Machine-learning estimates, not calculations

Fm-3m Ni(110) on P63/mmc CuS(0001) by ML-predicted r²SCAN+rVV10 -> work of separation 2.87 J/m²
P-4m2 InGaP2(112) [zincblende (110)] on R-3 CaSnO3(10-14) by ML-predicted r²SCAN+rVV10 -> work of separation 1.44 J/m²